The numbers that follow are not calculations or measurements: all are machine-learned estimates of what the specified method would give. Some random noise has been added.

In the surrogate hybrid DFT (HSE06) description of vanadium on Si's site next to interstitial Nb in zinc-blende SiGe (F-43m, an ordered alloy), the association energy (neutral pair from neutral constituents, energy released on pairing) is 1.90 eV.
Surrogate hybrid DFT (HSE06) puts the binding energy of the complex (positive = bound) for neutral defects for W_Si–Pd_Si in diamond cubic Si (Fd-3m, no. 227) at 0.75 eV.
Evaluating the E_bind for neutral pair from neutral constituents (positive = bound) for substitutional platinum neighboring copper in an interstitial position in α-Ge with surrogate hybrid DFT (HSE06) gives about 1.48 eV.
Turning to vanadium at an interstitial site next to iron at an interstitial site in germanium, the surrogate hybrid DFT (HSE06) binding energy (positive if they attract) (between neutral defects) amounts to 2.3 eV.
In this work, the binding energy E_b (neutral pair from neutral constituents, isolated defects minus complex) for Ga_Ge–Zn_i in zinc blende SiGe (atomically ordered alloy) at the surrogate hybrid DFT (HSE06) level is about 1.3 eV.
Next is Cr on Ge's site next to Y on Ge's site in zinc-blende SiGe (F-43m, an ordered alloy), where surrogate hybrid DFT (HSE06) puts the association energy (neutral pair from neutral constituents, positive means attraction) at about 1.36 eV.
For the Cu_Si-V_Si associate in silicon-I, we find the surrogate hybrid DFT (HSE06) Eb (energy cost of separating the pair) for neutral pair from neutral constituents to be 1.70 eV.
The surrogate hybrid DFT (HSE06) functional places the attachment energy (one extra neutral interstitial joining a neutral cluster, positive if bound) for one Nb atom in an interstitial position added to a vacancy with two N on neighbouring lattice sites in Ge at 4.5 eV.
Within the surrogate hybrid DFT (HSE06) approximation, the interstitial binding energy (relative to the existing neutral cluster and a distant neutral interstitial, positive if bound) for interstitial Cu attached to a vacancy with two In on neighbouring lattice sites in Ge takes the value 2.06 eV.
For reference, the surrogate hybrid DFT (HSE06) pairing energy for neutral defects (positive means attraction) for the hydrogen interstitial paired with cadmium at the silicon position (H<sub>i</sub>–Cd<sub>Si</sub>) in zinc-blende SiGe (F-43m, no. 216, alloy in an ordered configuration) is about 1.6 eV.
Surrogate hybrid DFT (HSE06) | Pd on Si's site next to interstitial W in zinc-blende SiGe (F-43m, an ordered alloy) | E_bind for neutral pair from neutral constituents (positive if bound) | 2.0 eV
The surrogate hybrid DFT (HSE06) number for the binding energy of the complex for neutral pair from neutral constituents (positive if bound) of the Sc_Si–Ti_i pair in diamond cubic silicon (Fd-3m) is about 2.0 eV.
In the surrogate hybrid DFT (HSE06) description of the Zr_i defect attached to a vacant site bordered by three Sn in substitutional positions in α-Ge, the neutral-interstitial binding energy is about 1.80 eV.
For Al on Ge's site next to vanadium on Ge's site in diamond-cubic Ge (Fd-3m), surrogate hybrid DFT (HSE06) gives the complex binding energy (energy cost of separating the pair) for neutral pair from neutral constituents as 0.25 eV.
For a single Na interstitial trapped by the vacancy-dopant cluster TeV in Si, surrogate hybrid DFT (HSE06) gives the capture energy (drop in energy on adding one neutral interstitial to the neutral cluster) as 2.4 eV.
The surrogate hybrid DFT (HSE06) data give the binding energy (positive if they attract) (between neutral defects) for Fe on Si's site next to P on Ge's site in zinc-blende SiGe (F-43m, an ordered alloy) as about 2.0 eV.
Density functional theory with surrogate hybrid DFT (HSE06) puts the binding energy (positive if they attract) (between neutral defects) for the Ti_Ge–O_i center in diamond-cubic Ge (Fd-3m) at 1.79 eV.
